Estimated by a model fitted to DFT

crystal	functional	ideal work of separation (W<sub>sep</sub>) [J/m^2]
Fddd TiSi2(001) on P4/nmm HfSiS(001)	ML-predicted r2SCAN+rVV10	0.91